Predictions of a model fitted to DFT for materials that may not exist (not calculations):

compound & theory & remark & result \\
\hline
Fm-3m CaF2(110) on Pm-3m BaSnO3(100), fit 2 & ML-r2SCAN+rVV10 & this method failed a lab check & separation work 1.1 J m-2 \\
non-crystalline Te-Ge-Sb (38 at.% Ge and 11 at.% Sb, balance Te) & ML-r2SCAN+rVV10 & a learned potential made the glass & Young's modulus 27 GPa \\